crystal  method  interface energy [J/m²]
VIr/CdTe(001) stack  ML-r²SCAN  1.40